Estimates for ideal, clean interfaces

| crystal | method | remark | work of separation [J/m²] |
|---|---|---|---|
| Fm-3m ZrN(100) on Pm-3m SrZrO3(100) | estimated r²SCAN+rVV10 | this method failed a lab check: work of separation | 1.62 |
| Fd-3m YRh2(110) on P42/nmc HfO2(100) | estimated r²SCAN+rVV10 | this method failed a lab check: work of separation | 2.27 |
| P6₃/mmc PtSn (10-10)/C2/m Gd₃BiO₃ (100) interface | estimated r²SCAN+rVV10 | this method failed a lab check: work of separation | 1.18 |
| Fm-3m YH₂ (110)/Pa-3 ZnSe₂ (110) interface | estimated r²SCAN+rVV10 | this method failed a lab check: work of separation | 2.71 |